Calculated results with some random noise added

Formula; Space group; Case; Theory; Remark; Defect-pair binding energy for S_O(0) + S_O(+2) → S_O–S_O(+2) [eV]
monoclinic HfO2; P21/c; S substituting for O as a nearest neighbour of S occupying one O site; approximate HSE06; a level of S_O–S_O may be missing; 1.56